Learned estimates of DFT results for possibly hypothetical materials (not simulated directly)

Y2GeSb6SeS12 (space group I-42m, tetragonal), substitutional calcium on the antimony site; an ML model of the study of a defect (r2SCAN, against HSE06's band edges, with one trapped carrier's self-interaction removed) (remark: further charges may be stable); defect's formation energy in mid-gap, under the growth that favours it 0.4 eV
In4GeSe4 (space group Pa-3, cubic), substitutional fluorine on the selenium site; an ML model of the study of a defect (r2SCAN, against HSE06's band edges) (remark: further charges may be stable); defect's formation energy in mid-gap, under the growth that favours it 0.6 eV
Sc2Si2O7 (space group Fd-3m), Cl on O's site, in the growth that favours it most; ML-r2SCAN with HSE06 band edges (remark: further charges may be stable); formation energy with Fermi level in mid gap 3.1 eV
Zn2HgTe3 (space group Cc, monoclinic), tellurium self-interstitial, growth conditions giving the lowest defect formation energy; ML-r2SCAN+rVV10 with HSE06 band edges (remark: further charges may be stable); formation energy with Fermi level in mid gap 2.3 eV
AgCd2AlS4 (space group I-42m, tetragonal), substitutional gallium on the sulfur site, growth conditions giving the lowest defect formation energy; ML-r2SCAN with HSE06 band edges (remark: further charges may be stable); formation energy with Fermi level in mid gap 3.5 eV
Ba2Si2Te (space group Fd-3m), interstitial Te, in the growth that favours it most; ML-r2SCAN with HSE06 band edges (remark: further charges may be stable); formation energy with Fermi level in mid gap 1.5 eV
Ta9VO25 (space group I-4, tetragonal), substitutional nitrogen on the oxygen site, growth conditions giving the lowest defect formation energy; ML-r2SCAN with HSE06 band edges (remark: further charges may be stable); formation energy with Fermi level in mid gap 3.1 eV
ZnTe, selenium interstitial defect; an ML model of the study of a defect (r2SCAN, against HSE06's band edges) (remark: further charges may be stable); defect's formation energy in mid-gap, under the growth that favours it 2.5 eV
LaDyAl2O6 (space group Pmn21, orthorhombic), dysprosium-on-lanthanum antisite defect, growth conditions giving the lowest defect formation energy; ML-r2SCAN with HSE06 band edges (remark: further charges may be stable); formation energy with Fermi level in mid gap 0.1 eV
BaGeO3 (space group P212121, orthorhombic), oxygen self-interstitial, growth conditions giving the lowest defect formation energy; ML-r2SCAN with HSE06 band edges (remark: further charges may be stable); formation energy with Fermi level in mid gap 2.3 eV
CuAlS2 (space group I-42d, tetragonal), substitutional arsenic on the sulfur site, growth conditions giving the lowest defect formation energy; ML-r2SCAN with HSE06 band edges (remark: further charges may be stable); formation energy with Fermi level in mid gap 0.7 eV
BeCdGe2As4 (space group I-4, tetragonal), tellurium interstitial defect; an ML model of the study of a defect (r2SCAN, against HSE06's band edges) (remark: further charges may be stable); defect's formation energy in mid-gap, under the growth that favours it 3.4 eV
Ca6SrSn(BO3)6 (space group R-3, rhombohedral), substitutional lithium on the strontium site, growth conditions giving the lowest defect formation energy; ML-r2SCAN with HSE06 band edges (remark: further charges may be stable); formation energy with Fermi level in mid gap 0.4 eV
Pb5Ga5O14 (space group P1, triclinic), oxygen vacancy defect, growth conditions giving the lowest defect formation energy; ML-r2SCAN with HSE06 band edges (remark: further charges may be stable); formation energy with Fermi level in mid gap 0.5 eV
ReTe2 (space group P-1, triclinic), cobalt interstitial defect; an ML model of the study of a defect (r2SCAN+rVV10, against HSE06's band edges) (remark: further charges may be stable); defect's formation energy in mid-gap, under the growth that favours it 1.8 eV
SrCl2 (space group Pnnm), Cl vacancy, in the growth that favours it most; ML-r2SCAN with HSE06 band edges (remark: further charges may be stable); formation energy with Fermi level in mid gap -0.5 eV
Nd3Cu3Bi4 (space group I-43d, cubic), substitutional tin on the bismuth site, growth conditions giving the lowest defect formation energy; ML-r2SCAN with HSE06 band edges (remark: further charges may be stable); formation energy with Fermi level in mid gap 0.3 eV
CaHf(LaO3)2 (space group R-3c, rhombohedral), substitutional gadolinium on the calcium site, growth conditions giving the lowest defect formation energy; ML-r2SCAN with HSE06 band edges (remark: further charges may be stable); formation energy with Fermi level in mid gap -1.5 eV
Ba3SnO4 (space group Pmn21, orthorhombic), hydrogen interstitial defect; an ML model of the study of a defect (r2SCAN, against HSE06's band edges) (remark: further charges may be stable); defect's formation energy in mid-gap, under the growth that favours it 0.7 eV
MgSiAsP (space group I212121, orthorhombic), hydrogen interstitial defect; an ML model of the study of a defect (r2SCAN, against HSE06's band edges) (remark: further charges may be stable); defect's formation energy in mid-gap, under the growth that favours it 1.4 eV
BaSr2ZnSO5 (space group P-1, triclinic), oxygen self-interstitial, growth conditions giving the lowest defect formation energy; ML-r2SCAN with HSE06 band edges (remark: further charges may be stable); formation energy with Fermi level in mid gap 1.0 eV
BaAgP3O9 (space group P212121, orthorhombic), substitutional fluorine on the oxygen site, growth conditions giving the lowest defect formation energy; ML-r2SCAN with HSE06 band edges (remark: further charges may be stable); formation energy with Fermi level in mid gap 1.7 eV
LaTaO4 (space group P21/c), Cl on O's site; an ML model of the study of a defect (r2SCAN, against HSE06's band edges) (remark: further charges may be stable); defect's formation energy in mid-gap, under the growth that favours it 0.3 eV
Sr2LaScO5 (space group Pm, monoclinic), oxygen self-interstitial, growth conditions giving the lowest defect formation energy; ML-r2SCAN with HSE06 band edges (remark: further charges may be stable); formation energy with Fermi level in mid gap 0.2 eV